Estimates, from a fitted model

Columns: ML-estimated characteristic Debye temperature [K]; ML-estimated polycrystalline Young's modulus [gigapascals]; ML-estimated thermal expansion coefficient [ppm/K]; ML-estimated thermal conductivity k [W/(cm K)]
K₃O₆SbZn₂: 377 96 17 0.019
LuAu₀.₇₅Ag₀.₂₅Cu₄: 264 131 15 0.32
GaGeVY: 371 156 12 0.035
Ag₄V: 228 103 17 0.21
Ba₀.₉₂Pt₄Sb₃.₈₇Sn₈.₁₃: 225 98 13 0.10
CaCu₂P₁.₃₁Sb₀.₆₉ [I4/mmm, tetragonal]: 279 91 16 0.17
SrLu2NiO5: 366 194 11 0.026
Fe₀.₇₉Mn₀.₂₁ [Fm3̄m, cubic]: 435 208 12 0.26
Sr₂CuTe₀.₈₈W₀.₁₂O₆: 393 142 11 0.026
Cr3Sr5F19: 374 77 17 0.016
Cr₂OSn₄ [Fd3̄m, cubic]: 233 88 16 0.024
CaPd₂Sb₂: 204 52 17 0.30
HP₅Ti: 404 90 11 0.046
Er₄S₉Sr₃: 282 85 11 0.020
V₀.₈Ir₁.₂: 387 393 7.9 0.25
SrGdSi3: 335 101 13 0.12
Cu₃Ir₄LiO₁₂: 392 168 7.9 0.08
Mn₀.₉₈Cu₁.₀₆As₀.₈₁₆P₀.₁₄₄: 279 94 18 0.027
CaSi2(GaO4)2 [Pnma]: 470 98 5.9 0.028
CaSiTa: 305 123 10 0.10
B₆Rh₁₂Sc: 404 237 9 0.15
Ir₁₃Y: 361 421 6.0 0.43
Mn₂.₆₆Pd₅BC: 268 127 14 0.12
CaGa₃Pb: 202 49.3 19 0.18
AuCu₄Dy: 270 128 14 0.27
Ni₂OSn: 285 125 13 0.29
Ni3Ga6.3S0.7: 338 137 15 0.22
Ge₃Ni: 358 139 14 0.29
C₀.₂₃InN₀.₇₇Ti₂: 469 218 10 0.17
NSeCe: 299 114 12 0.055
Gd₀.₃₃Ce₀.₆₇Mn₂Ge₂: 343 141 16 0.034
Cu₂Sn: 289 109 19 0.9